Properties predicted by machine learning for known or invented materials (not simulated directly):

[ML-PBEsol] Al6Ni9Si10 in R3m, rhombohedral: Young's modulus = 204 GPa
[ML-r²SCAN+rVV10] Nb2NiS6 in C2/m, monoclinic: Young's modulus = 66 GPa
[ML-r2SCAN] HfRhZr in Ima2, orthorhombic: Young's modulus = 99 GPa
[ML-r2SCAN] Mg8In4Ga9Ag2Te in I4mm: Young's modulus = 47.9 GPa
[ML-r2SCAN] TlCa2PrCu2O7 in P4/mmm: Young's modulus = 161 GPa
[ML-r2SCAN] Cu4AgYGa2 in Cm: Young's modulus = 98 GPa
[ML-r2SCAN] Ga3VY2 in R-3m, rhombohedral: Young's modulus = 149 GPa
[ML-r2SCAN] TiBaAu in I4mm: Young's modulus = 46.3 GPa